Estimates, from a fitted model

For each compound: ML-estimated E_g [eV]; ML-estimated thermal conductivity [W/(m K)]; ML-estimated rigidity modulus [GPa]; ML-estimated ε_0
hexagonal cerium magnesium phosphide (CeMg<sub>3</sub>P<sub>3</sub>) [P6<sub>3</sub>/mmc]: 0.91, 3.16, 38, 19.8
CdGa14Sn3S25: 3.14, 1.20, 20, 12.0
beryllium zinc telluride (Be<sub>2</sub>ZnTe<sub>3</sub>): 2.76, 12.8, 34, 8.8
Li<sub>2</sub>Y<sub>2</sub>Mn<sub>2</sub>GeS<sub>8</sub>: 2.34, 1.61, 29, 13.6
scandium gallium nitride (Sc<sub>0.1</sub>Ga<sub>0.9</sub>N): 3.46, 19.6, 100, 10.9
K<sub>2</sub>Te<sub>3</sub>(SnS<sub>4</sub>)<sub>2</sub>: 1.94, 0.84, 11, 15.6
digold trisulfide: 1.29, 3.08, 14, 11.1
K3Nb2As0.9Ge0.1Se11: 1.49, 0.74, 11, 11.8
SrCd<sub>0.6</sub>Hg<sub>0.4</sub>GeSe<sub>4</sub>: 2.36, 0.57, 18, 12.0
BaSr2C2O6F2 [R-3m]: 6.42, 1.10, 30, 9.1
Cs<sub>3</sub>V<sub>3</sub>P<sub>2</sub>O<sub>14</sub>: 2.35, 1.51, 22, 10.1
thallium indium sulfide (TlIn<sub>5</sub>S<sub>8</sub>): 2.01, 1.04, 21, 22.2
In0.05Al0.95As: 2.23, 26.5, 41, 10.4
cubic YH<sub>0.1</sub>O<sub>1.4</sub>F<sub>0.1</sub> [Fm-3m]: 5.81, 3.88, 66, 14.5
calcium phosphide (Ca<sub>3</sub>P<sub>14</sub>): 1.44, 3.34, 24, 12.6
yttrium gallium nitride (Y<sub>0.65</sub>Ga<sub>0.35</sub>N): 2.76, 4.48, 72, 19.4
Hg<sub>2.99</sub>AsPb<sub>0.01</sub>Se<sub>4</sub>Br: 2.13, 0.358, 13, 22.3
thallium indium gallium sulfide (TlIn<sub>0.92</sub>Ga<sub>0.08</sub>S<sub>2</sub>): 2.48, 0.69, 15, 34.3
MgS<sub>0.83</sub>O<sub>0.17</sub>: 5.03, 5.2, 53, 13.6
TbGa0.97Fe0.03O3: 4.19, 5.1, 90, 17.0
Cs1.4K0.6NbCuSe4: 2.11, 0.69, 9, 7.8
Ag<sub>3</sub>SBr<sub>0.4</sub>I<sub>0.6</sub>: 1.01, 0.235, 11, 14.9
KNa2TeS6: 2.24, 0.87, 10, 9.6
Na2CeP2: 0.98, 3.06, 27, 16.7
Na<sub>4</sub>P<sub>2</sub>S<sub>7</sub>: 3.24, 1.33, 11, 7.9
Ba<sub>0.75</sub>Sn<sub>0.25</sub>MgBiF: 0.41, 1.41, 23, 17.5
SiHg<sub>2</sub>S<sub>4</sub>: 2.54, 0.72, 18, 16.2
SbSF0.2Br0.8: 2.12, 0.93, 12, 54
cesium zinc chromium oxide (Cs<sub>2</sub>Zn<sub>4</sub>Cr<sub>5</sub>O<sub>20</sub>): 2.15, 1.84, 17, 7.0
VPS: 0.38, 6.2, 90, 18.2
lanthanum cadmium selenide (La<sub>2</sub>CdSe<sub>4</sub>): 1.92, 1.25, 22, 16.1
trigonal Zn<sub>4</sub>N<sub>6</sub>O<sub>19</sub> [P3]: 4.33, 1.78, 12, 5.5